* cubic Ho$_{2}$O$_{3}$, missing oxygen atom (VO): ML-DD-RSH-CAM (remark: further charges may be stable; 4f levels left out) transition level above valence band (+1/0) 5.15 eV
* ZnSnP4O12 (space group C2/c), Zn on P's site: ML-r2SCAN with HSE06 band edges (remark: further charges may be stable) transition level above valence band (+1/0) 0.91 eV
* In$_{2}$PaNbO$_{8}$ (space group Cmmm, no. 65), beryllium atom occupying a protactinium lattice site (BePa): ML-r2SCAN with HSE06 band edges (remark: further charges may be stable) transition level above valence band (+1/0) 1.01 eV
* Sr$_{3}$SnNb$_{2}$O$_{9}$ (space group P$\bar{3}$m1, no. 164), fluorine atom occupying an oxygen lattice site (FO): ML-r2SCAN with HSE06 band edges (remark: further charges may be stable) transition level above valence band (+1/0) 1.57 eV
* Mg3HgS4 (space group P-43m), Tb on Mg's site: ML-HSE (remark: further charges may be stable; 4f levels left out) transition level above valence band (+1/0) 2.90 eV
* BaBi$_{2}$O$_{4}$ (space group C2/m, no. 12), lanthanum atom occupying a barium lattice site (LaBa): ML-r2SCAN+rVV10 with HSE06 band edges (remark: further charges may be stable) transition level above valence band (+1/0) 3.69 eV
* ZnSnF$_{6}$ (space group R$\bar{3}$, no. 148), chlorine atom occupying a fluorine lattice site (ClF): ML-r2SCAN with HSE06 band edges (remark: further charges may be stable) transition level above valence band (+1/0) 1.58 eV
* PbS (space group Fm$\bar{3}$m, no. 225), hydrogen in an interstitial position (H$_{i}$): ML-HSE (remark: further charges may be stable) transition level above valence band (+1/0) 0.76 eV
* Ca2Mg5Cd3Si10P20 (space group P2/c), As on Si's site: ML-HSE (remark: further charges may be stable) transition level above valence band (+1/0) 1.37 eV
* Bi15PdV16O64 (space group Imm2), Mg on Bi's site: ML-r2SCAN with HSE06 band edges (remark: further charges may be stable) transition level above valence band (+1/0) 0.46 eV
* Bi2Si2O7 (space group C2/m), Fe on Si's site: ML-r2SCAN with HSE06 band edges (remark: further charges may be stable) transition level above valence band (+1/0) 0.38 eV
* ScF$_{3}$ (space group Pm$\bar{3}$m, no. 221), copper in an interstitial position (Cu$_{i}$): ML-DD-RSH-CAM (remark: further charges may be stable) transition level above valence band (+1/0) 8.97 eV
* K$_{2}$Nb$_{3}$F$_{9}$ (space group C2/m, no. 12), tungsten atom occupying a niobium lattice site (WNb): ML-r2SCAN with HSE06 band edges (remark: further charges may be stable) transition level above valence band (+1/0) 1.12 eV
* ZnInGaO$_{4}$ (space group Cmcm, no. 63), magnesium atom occupying a gallium lattice site (MgGa): ML-r2SCAN with HSE06 band edges (remark: further charges may be stable) transition level above valence band (+1/0) 0.25 eV
* Na$_{3}$AgO$_{2}$ (space group Ibam, no. 72), nitrogen atom occupying an oxygen lattice site (NO): ML-r2SCAN with HSE06 band edges (remark: further charges may be stable) transition level above valence band (+1/0) 0.35 eV
* Lu$_{6}$WO$_{12}$ (space group R$\bar{3}$, no. 148), nitrogen atom occupying an oxygen lattice site (NO): ML-r2SCAN with HSE06 band edges (remark: further charges may be stable) transition level above valence band (+1/0) 1.36 eV
* BeCdSi2P4 (space group I-4), Si on Cd's site: ML-DD-RSH-CAM (remark: further charges may be stable) transition level above valence band (+1/0) 1.69 eV
* PbFCl-type HoSF, missing fluorine atom (VF): ML-HSE (remark: further charges may be stable; 4f levels left out) transition level above valence band (+1/0) 2.21 eV
* Ag$_{2}$CS$_{3}$ (space group P2$_{1}$2$_{1}$2$_{1}$, no. 19), bromine atom occupying a sulfur lattice site (BrS): ML-HSE (remark: further charges may be stable) transition level above valence band (+1/0) 0.85 eV
* Ca6Mg9Zn3SiO16 (space group C2/c), Co on Mg's site: ML-DD-RSH-CAM (remark: further charges may be stable) transition level above valence band (+1/0) 0.65 eV
* Au2O3 (space group Fdd2), Br on O's site: ML-DD-RSH-CAM (remark: further charges may be stable) transition level above valence band (+1/0) 2.06 eV
* ZrSiO$_{4}$ (space group I4$_{1}$/a, no. 88), nitrogen atom occupying an oxygen lattice site (NO): ML-r2SCAN with HSE06 band edges (remark: further charges may be stable) transition level above valence band (+1/0) 1.44 eV
* Cd3TeS2 (space group Fdd2), Te on Cd's site: ML-r2SCAN+rVV10 with HSE06 band edges (remark: further charges may be stable) transition level above valence band (+1/0) 0.77 eV
* ZnSnAsP (space group I2$_{1}$2$_{1}$2$_{1}$, no. 24), gadolinium atom occupying a zinc lattice site (GdZn): ML-HSE (remark: further charges may be stable; 4f levels left out) transition level above valence band (+1/0) 1.14 eV